All values below are estimates from a machine-learned model of what the named method would give, not calculations or measurements. Some random noise has been added.

For Ge on the Si sublattice at the interface of Si(111) with an overlayer of MgGa2 (remark: an idealized interface), we find the ML-r2SCAN interface segregation energy (referenced to the dopant inside the semiconductor, negative if the best interface site attracts it) to be -0.1 eV.
The entry for the Ag(001)-on-corundum-type Al2O3(0001) interface carrying 5.1 atoms of H per square nanometre (remark: not checked against measurements) records the ML-r2SCAN relaxed separation work as 0.4 J/m2.
Our ML-r2SCAN estimate of the segregation energy per atom (most stable interface position minus a position inside the semiconductor) for Sb at a site normally held by Si at the interface of Si(001) with an overlayer of Co (hcp) (remark: an idealized interface) is -0.6 eV.
The ML-r2SCAN functional places the interfacial segregation energy for an extra W atom between lattice sites sitting between the amorphous Si0.6Ca0.4O1.16N0.29 film and the SiGe(001) surface (remark: an idealized interface; a learned potential made the glass) at about -0.1 eV.
Note on Ga2O3 (C2/m) containing a single Mn interstitial and the Hf-on-Ga substitution as nearest neighbours: pair binding energy (energy of the isolated neutral defects minus that of the neutral pair) with ML-HSE06 is -0.2 eV.
If ML-HSE06 is used for wurtzite ZnO with an extra Mn atom between lattice sites sitting right next to one Ti atom in place of a host Zn atom, the resulting binding energy (cost of moving the two defects far apart, all species neutral) is 0.69 eV.
Next is the nearest-neighbour pair of the Hf_i defect and a single Cd atom replacing Ga in zinc-blende GaAs, where ML-HSE06 puts the pair dissociation energy (energy needed to split the neutral pair into isolated neutral defects) at about 1.9 eV.
For an interface between Gd5Si3 and Ge(111) containing the Fe_i defect (remark: an idealized interface), ML-r2SCAN gives the dopant segregation energy (best interface site relative to the semiconductor interior, negative if the interface is preferred) as -3.3 eV.
ML-r2SCAN interfacial dopant segregation energy for amorphous Al2Mg2O5 on Si(001) with substitutional Ga at the interface (remark: an idealized interface; a learned potential made the glass): about -0.2 eV.
The ML-HSE06 functional places the binding energy (cost of moving the two defects far apart, all species neutral) for a pair of adjacent defects in fluorite CeO2 comprising one Au atom in an interstitial position and one Sc atom in an interstitial position at 1.92 eV.
The ML-HSE06 result for the neutral complex binding energy of the nearest-neighbour pair of a single Cr atom replacing Ga and substitutional Bi on the O site in Ga2O3 (C2/m) is -0.2 eV.
For the Tl/SiGe(001) interface with Sn substituting for Si (remark: an idealized interface), ML-r2SCAN gives the energy of segregation (dopant at the optimal interface site minus dopant in the semiconductor) as -0.3 eV.
In this work, the bulk-to-interface segregation energy for an interstitial Sc atom sitting between the Tl film and the Ge(110) surface (remark: an idealized interface) at the ML-r2SCAN level is about -2.25 eV.
For a system consisting of a single Zn interstitial next to an interstitial Nb atom in germanium, the ML-HSE06 binding energy (neutral pair relative to its separate neutral parts, positive if bound) is 0.9 eV.
